ML estimates for materials that may not exist (not first-principles results).

At the ML-r2SCAN+rVV10 level, La5 Pd1 Te4 (space group #139) shows a bulk elastic modulus of 60 GPa. At the ML-r²SCAN level, Cu1 Sn1 Ti2 (space group #123) shows a bulk elastic modulus of 120 GPa. At the ML-r²SCAN level, Ni6SiS2 (space group I-4m2) shows a bulk elastic modulus of 162 GPa. At the ML-r²SCAN level, Ga1 Ge2 Sc2 (space group #189) shows a bulk elastic modulus of 88 GPa.